{"compound": "YBi2O4F", "space_group": "C2", "method": "ML-r²SCAN", "polaron binding energy E_pol (electron) [meV]": 99}
{"compound": "K2Se2", "space_group": "P63/m", "method": "ML-r²SCAN+rVV10 and r²SCAN", "polaron binding energy E_pol (electron) [meV]": 47}
{"compound": "Li₂H₆PtSeO₈", "space_group": "P-3", "method": "ML-r²SCAN+rVV10 and r²SCAN", "polaron binding energy E_pol (electron) [meV]": 272}
{"compound": "Ca₂PN₃", "space_group": "Cmce", "method": "ML-r²SCAN", "polaron binding energy E_pol (electron) [meV]": 126}
{"compound": "Ca₆GaSb₅", "space_group": "P6₃/mcm", "method": "ML-r²SCAN", "polaron binding energy E_pol (electron) [meV]": 20}
{"compound": "SnIn₂Te₄", "space_group": "Pnma", "method": "ML-r²SCAN", "polaron binding energy E_pol (electron) [meV]": 11}
{"compound": "CsLiS", "space_group": "Pmmn", "method": "ML-r²SCAN", "polaron binding energy E_pol (electron) [meV]": 69}
{"compound": "YO2", "space_group": "Pnma", "method": "ML-r²SCAN+rVV10 and r²SCAN", "polaron binding energy E_pol (electron) [meV]": 213}
{"compound": "calcium gallate (CaGa₂O₄)", "space_group": "Cmc2₁", "method": "ML-r²SCAN", "polaron binding energy E_pol (electron) [meV]": 119}
{"compound": "Ag₂Cu₂TiSe₄", "space_group": "I-42m", "method": "ML-r²SCAN", "polaron binding energy E_pol (electron) [meV]": 14}
{"compound": "HgBeS₂", "space_group": "Pna2₁", "method": "ML-r²SCAN", "polaron binding energy E_pol (electron) [meV]": 27}
{"compound": "Sr2AlO3Br", "space_group": "P4/nmm", "method": "ML-r²SCAN", "polaron binding energy E_pol (electron) [meV]": 130}
{"compound": "SnSeO₃", "space_group": "P2₁/m", "method": "ML-r²SCAN", "polaron binding energy E_pol (electron) [meV]": 121}
{"compound": "SeReO4", "space_group": "Cc", "method": "ML-r²SCAN", "polaron binding energy E_pol (electron) [meV]": 124}
{"compound": "NaMg₃PaTeO₉", "space_group": "P3", "method": "ML-r²SCAN+rVV10 and r²SCAN", "polaron binding energy E_pol (electron) [meV]": 306}
{"compound": "C₆H₅IO", "space_group": "P-1", "method": "ML-r²SCAN", "polaron binding energy E_pol (electron) [meV]": 93}
{"compound": "Sr7Mg4Sc6Se15S5", "space_group": "P3m1", "method": "ML-r²SCAN", "polaron binding energy E_pol (electron) [meV]": 73}
{"compound": "Mg₄As₆TeN₁₂", "space_group": "I-43m", "method": "ML-r²SCAN", "polaron binding energy E_pol (electron) [meV]": 61}
{"compound": "Ca(AsF₆)F", "space_group": "P-1", "method": "ML-r²SCAN", "polaron binding energy E_pol (electron) [meV]": 268}
{"compound": "PrLaSe₃", "space_group": "Cmcm", "method": "ML-r²SCAN+rVV10 and r²SCAN", "polaron binding energy E_pol (electron) [meV]": 33}
{"compound": "Lu₂GeO₅", "space_group": "Pnma", "method": "ML-r²SCAN", "polaron binding energy E_pol (electron) [meV]": 120}
{"compound": "SrPbHg₂F₈", "space_group": "I-4m2", "method": "ML-r²SCAN", "polaron binding energy E_pol (electron) [meV]": 197}
{"compound": "Ta₁₂WO₃₃", "space_group": "C2", "method": "ML-r²SCAN", "polaron binding energy E_pol (electron) [meV]": 202}
{"compound": "Cs₈GeSb₄", "space_group": "Fd-3m", "method": "ML-r²SCAN+rVV10 and r²SCAN", "polaron binding energy E_pol (electron) [meV]": 11}